Estimates for ideal, clean interfaces

At the ML-r2SCAN+rVV10 level, V3B2(201) deposited on Zr3Te(110) shows a work of separation of 4.27 J/m².

According to ML-r2SCAN+rVV10, pentavanadium trisilicide (101) deposited on PrCd(111) has a work of separation of 2.86 J/m².

At the ML-r2SCAN+rVV10 level, Re(0001) on NaCl(001) (rock salt structure) (remark: this method failed a lab check: a work of adhesion's change between two substrates) shows a work of separation of 0.37 J/m².

At the ML-r2SCAN+rVV10 level, Pt2Ge3(001) deposited on Nb4O5(101) shows a work of separation of 2.09 J/m².

At the ML-r2SCAN+rVV10 level, t-ZrO2(100) deposited on yttrium tantalate (001) shows a work of separation of 1.67 J/m².

According to ML-r2SCAN+rVV10, NdHg(111) deposited on vanadium dihydride (111) has a work of separation of 2.03 J/m².

According to ML-r2SCAN+rVV10, Fm-3m Co(110) on P63/mmc ScTe(10-11) has a work of separation of 2.77 J/m².

At the ML-r2SCAN+rVV10 level, Fm-3m Ca(100) on Pm-3m HfRu(111) shows a work of separation of 2.72 J/m².

At the ML-r2SCAN+rVV10 level, orthorhombic bismuth vanadate (010) deposited on hexagonal gallium nitride (11-20) shows a work of separation of 1.49 J/m².

At the ML-r2SCAN+rVV10 level, Fd-3m LiGa(100) on I41md NbAs(001) shows a work of separation of 2.76 J/m².

According to ML-r2SCAN+rVV10, Cmcm SrSn(010) on P21/c Ba3P14(010) (remark: this method failed a lab check: work of separation) has a work of separation of 0.59 J/m².

According to ML-r2SCAN+rVV10, Pmc21 ScAlN2(110) [wurtzite (10-10)] on R-3c GaF3(10-14) has a work of separation of 2.75 J/m².

At the ML-r2SCAN+rVV10 level, LaCuO3(10-14) deposited on cubic gallium nitride (110) (remark: this method failed a lab check: work of separation) shows a work of separation of 2.31 J/m².

At the ML-r2SCAN+rVV10 level, R-3c Al2O3(01-12) on I41/a SrWO4(101) shows a work of separation of 0.8 J/m².

At the ML-r2SCAN+rVV10 level, I4/mcm CoSn2(110) on Pnma IrGe(001) shows a work of separation of 2.24 J/m².

According to ML-r2SCAN+rVV10, tantalum hemicarbide (0001) deposited on ditantalum silicide (101) has a work of separation of 4.82 J/m².

According to ML-r2SCAN+rVV10, copper(111) deposited on LaRh(001) has a work of separation of 2.47 J/m².

According to ML-r2SCAN+rVV10, I-42m Cu2CdSnTe4(001) on I-4 ZnIn2Te4(001) has a work of separation of 0.94 J/m².

At the ML-r2SCAN+rVV10 level, vanadium(110) bonded to B-terminated dimolybdenum boride (001) (remark: this method has passed no lab check, and failed one on pairs that react) shows a work of separation of 5.67 J/m².

According to ML-r2SCAN+rVV10, cobalt monoboride (210) deposited on CoPt(100) has a work of separation of 4.27 J/m².

According to ML-r2SCAN+rVV10, P63/mmc Zr(10-11) on I4/mmm La2BiO2(103) has a work of separation of 2.14 J/m².

At the ML-r2SCAN+rVV10 level, zirconium nitride (100) deposited on MgAg(100) shows a work of separation of 2.28 J/m².

At the ML-r2SCAN+rVV10 level, LaPb3(100) deposited on dinickel boride (101) shows a work of separation of 2.64 J/m².

At the ML-r2SCAN+rVV10 level, I41md NbP(101) on I4/mcm Cr5B3(112) shows a work of separation of 4.26 J/m².